compound & symmetry & system & theory & remark & (+/0) charge transition level above the VBM [eV] \\
\hline
SrMn2As2 & I4/mmm & Sr_As defect & ML-r2SCAN with HSE06 band edges & further charges may be stable & 0.76 \\